- Au₂SrRa₂O₆ (C2/c), (010)-oriented surface: ML-DFT (r2SCAN) VBM depth below vacuum 3.12 eV
- Sr2GeTe2S2 (P21/m), (011) surface: ML-r2SCAN+rVV10 VBM depth below vacuum 4.75 eV
- InGd₃O₆ (Ia-3), (111)-oriented surface: ML-DFT (r2SCAN) VBM depth below vacuum 5.58 eV
- YInTe3 (Pnma), (121) surface: ML-r2SCAN+rVV10 VBM depth below vacuum 5.41 eV